compound  symmetry  method  result
C1 La1  C2/m  ML-r²SCAN+rVV10, from the Fermi surface  mean plasma frequency 3.04 eV
Sr2MnReO6  C2/m  ML-r²SCAN+U  plasma frequency 1.08 eV